Note: every value here is a machine-learned estimate of the named method's result; none was calculated or measured. Some random noise has been added.

What does ML-predicted r2SCAN+rVV10 give for the work of separation of the Rh(111)/LiNbO3(11-20) (lithium niobate structure) boundary decorated with F at 2/3 monolayer coverage (remark: this method failed a lab check: a work of adhesion's change between two substrates)? 1.2 J/m².
In the case of RuAl(110)/orthorhombic perovskite-type SrHfO3(001) with 10.6 S atoms per square nanometre between film and substrate (remark: this method failed a lab check: a work of adhesion's change between two substrates), the work of separation from ML-predicted r2SCAN+rVV10 is 0.5 J/m².
We report the ML-predicted r2SCAN relaxed separation energy per unit area for NiAl(110)/Mo5Si3(101) (W5Si3 structure) with 13.5 atoms/nm² of C between film and substrate (remark: not checked against measurements) as 2.12 J/m2.
For the interfacial work of separation for the In(101)/RuO2(110) (rutile structure) interface with a sheet density of 9.2e14 F atoms per cm² (remark: this method has passed no lab check, and failed one on pairs that react), the ML-predicted r2SCAN+rVV10 value is 1.8 J/m2.
For reference, the ML-predicted r2SCAN relaxed work of separation (cost per unit area of detaching the film, with the impurity on the more favourable face) for Mo(110) bonded to NaCl(110) (rock salt structure) with 13.7 atoms/nm² of Cl in between (remark: not checked against measurements) is about 0.2 J/m².
